Hf₆CrC₈ (Fm3̄m) was studied in ML-r2SCAN meta-GGA, where its cell volume per atom equals 11.9 Å³/atom.